Surrogate-model predictions

With ML-estimated HSE06, we obtain for the Se_O-V_Si complex in sinoite (Si2N2O) (remark: shallow levels aren't counted) a +1/0 level relative to the VBM of 1.59 eV.
With ML-predicted HSE06, we obtain for the Ca_Al-Co_i complex in wurtzite AlN [P63mc] (remark: shallow levels aren't counted) a +1/0 level, VBM-referenced of 2.28 eV.
With ML-predicted HSE06, we obtain for interstitial Cu and one Si atom in place of a host F atom side by side in CaF2 [Fm-3m] (remark: shallow levels aren't counted) a location of ε(0/-1) above the valence band edge of 6.14 eV.
Calculations on a nearest-neighbor pair of interstitial N and a F_i interstitial in monoclinic HfO2 with estimated HSE06 (remark: shallow levels aren't counted) yield a -2/-4 level, VBM-referenced of 3.9 eV.
Calculations on Re substituting for Sc directly beside Te occupying one O site in cubic Sc2O3 [Ia-3] with surrogate HSE06 (remark: shallow levels aren't counted) yield a +4/+3 ionization level above the VBM of 1.12 eV.
Calculations on the C_O-S_O pair in monoclinic ZrO2 with surrogate HSE06 (remark: shallow levels aren't counted) yield a thermodynamic +8/+6 level above the valence band of 0.91 eV.
With ML-predicted HSE06, we obtain for a lithium atom at an interstitial site beside fluorine at an arsenic site in zinc-blende GaAs [F-43m] (remark: shallow levels aren't counted) a thermodynamic charge transition level (+1/-1) from the valence band of 0.88 eV.
With ML-predicted HSE06, we obtain for Ge at a site normally held by C directly beside Ca on the C sublattice in 4H-SiC (remark: shallow levels aren't counted) a transition level above valence band (0/-1) of 1.97 eV.
With ML-HSE06, we obtain for a complex of Na replacing a Ga atom and a Ti_Zn substitution in crystalline InGaZnO4, with Ga and Zn ordered in rows (remark: shallow levels aren't counted) a ε(+2/+1) referenced to the valence band edge of 0.11 eV.
With surrogate HSE06, we obtain for a single Al vacancy and substitutional Y on the Al site side by side in θ-Al2O3 (remark: shallow levels aren't counted) a ε(+1/0) − E_V of 0.68 eV.
Calculations on a complex of a B atom occupying a Ti site and substitutional Sc on the Ti sublattice in antiferrodistortive SrTiO3 with estimated HSE06 (remark: shallow levels aren't counted) yield a thermodynamic charge transition level (0/-1) from the valence band of 0.67 eV.
With ML-predicted HSE06, we obtain for germanium substituting for zinc beside carbon substituting for zinc in sphalerite ZnSe (remark: shallow levels aren't counted) a E(0/-2) − E_VBM of 2.19 eV.